formula  space group  case  theory  E_f (close antisite pair) [eV]
Pd₃Sn₄NiFeAl₄  Im3̄m  (Pd_Al + Al_Pd) defect complex, charge: 0  ML-DFT (r2SCAN)  1.3